Machine-learning estimates, not calculations

Q: What does estimated HSE06 give for C on O's site next to S on O's site in bixbyite In2O3 (Ia-3)?
A: The complex binding energy (C$_\text{O}^{4+}$ + S$_\text{O}^{2+}$ ⇌ (C$_\text{O}$-S$_\text{O}$)$^{6+}$, positive if bound) is -0.34 eV.

Task: estimate the ML-HSE06 result for the O$_\text{i}$-Sn$_\text{Zn}$ associate in ZnGaInO$_{4}$ (P2/m, #10) (atomically ordered alloy).
Answer: complex binding energy (Sn$_\text{Zn}^{2+}$ + O$_\text{i}^{2-}$ ⇌ (Sn$_\text{Zn}$-O$_\text{i}$)$^{0}$, positive if bound) 2 eV